The numbers that follow are not calculations or measurements: all are machine-learned estimates of what the specified method would give. Some random noise has been added.

For Sr(001) on rock salt-type TiC(001) with Mg at 13.4 atoms per nm² between them (remark: this method has passed no lab check, and failed one on pairs that react), we find the ML-estimated r2SCAN+rVV10 work of adhesion (energy per area to part the interface into relaxed surfaces, leaving the impurity where the energy is lower) to be 1.3 J/m².
The ML-estimated r2SCAN relaxed work of separation (impurity left on the energetically preferred surface) for Au(111) on rutile-type SnO2(110) with a sheet density of 9.3e14 Si atoms per cm² trapped beneath the film (remark: not checked against measurements) is 1.8 J/m².
Our ML-estimated r2SCAN+rVV10 estimate of the work of separation (relaxed, with the impurity staying on whichever surface gives the lower energy) for an interface holding a sheet density of 8.1e14 Cr atoms per cm² between CuAu(101) and Si-ended X1 oxyorthosilicate-type La2SiO5(010) (remark: this method failed a lab check: a work of adhesion's change between two substrates) is 1.8 J/m2.
Density functional theory with ML-estimated r2SCAN+rVV10 puts the relaxed interfacial work of separation for the interface between Cu(001) and Al2O3(11-20) (corundum structure) containing 1.4e15 B atoms per square centimetre (remark: this method failed a lab check: a work of adhesion's change between two substrates) at 1.3 J/m2.
Checked the ML-estimated r2SCAN+rVV10 separation energy per unit area (after relaxation, impurity kept on the side that minimizes the energy) for N-ended ε-Fe2N-type Ta2N(-12-11) covered first with 11.8 atoms of Cl per square nanometre and then with Nb(110) (remark: this method has passed no lab check, and failed one on pairs that react) and got 1.3 J/m2.
